# Estimates from a network trained on simulations for known or invented materials (not first-principles results)

P42/mnm IrO2(100) on P21/m Bi2In4S9(001) | ML-r2SCAN+rVV10 with HSE06 band edges (remark: this method failed a lab check) | ΦBn: 1.0 eV
CsTlIn2Br8 (P-6) | ML-r2SCAN+rVV10 | effective mass of a hole (m*h): 5 m₀
Cu18PdN6Se5O18 (P1) | ML-DFT-r2SCAN | rigidity modulus: 18 GPa
NbS3 (P21/m), at 300 K | ML-r2SCAN+rVV10 | monoisotopic lattice thermal conductivity: 8 W/(m K)
a-SiO2/a-HfO2 (oxide layer: 50% Ga + 50% Y) | ML-DFT-r2SCAN (remark: a learned potential made the glass; this method failed a lab check; the HfO2 is largely crystalline) | change in threshold voltage: -0.17 V
RaCd3Te4S8 (P6/mmm) | ML-DFT-HSE06 | estimated band gap: 0.6 eV
a-Sr0.83Mg0.17O0.206N0.529 | ML-DFT-r2SCAN (remark: a learned potential made the glass) | low-frequency dielectric constant: 16
B3AlAs4(110) (P-43m), from the bulk band edges | ML-DFT-HSE06 | ionization potential (IP): 5.3 eV
Fm-3m Al(111) on R-3m RbLuS2(10-11), fit 2 | ML-r2SCAN+rVV10 (remark: this method failed a lab check) | work of separation W_sep: 0.4 J/m²
TiCo2Si2Rh3(11-3) (C2/m) | ML-RPBE | energy of chlorine adsorption with the revised Perdew–Burke–Ernzerhof (RPBE) functional: -1.4 eV
Mg2Be6Zn3CdO12 (Cm) | ML-r2SCANh (remark: without LO-TO splitting) | top zone-centre optical mode: 823 cm^-1
Cd8SiTe2Se7S (P-1) | ML-B3LYP (remark: without LO-TO splitting) | top zone-centre optical mode: 461 cm^-1
ScTaO4(111) (Cmmm) | ML-DFT-r2SCAN | ionization potential (IP): 7.1 eV
Zr3Si2/diamond(110) Schottky contact | ML-r2SCAN with HSE06 band edges (remark: this method failed a lab check) | ΦBn: 4.3 eV
HfMoB2(119) (Amm2) | ML-DFT-PBEsol | work function φ: 4.1 eV
a-Ge33Sb27Te31Se9 | an ML model of a learned potential | specific mass: 5.5 g/cm3